Machine-learning estimates, not calculations

* Fd-3m PrMg2(100) on P63/mmc Zr(10-11): estimated r²SCAN+rVV10 interface separation energy 2.39 J m-2
* cubic Li2Te(111) deposited on cubic SiGe(110): estimated r²SCAN+rVV10 interface separation energy 0.47 J m-2